Estimated by a model fitted to DFT

## 4H-SiC (P63mc), Ta on C's site next to interstitial vanadium (V, which isn't a vacancy)
estimated HSE06 results
binding energy (E_F at the VBM, isolated defects minus complex): -0.71 eV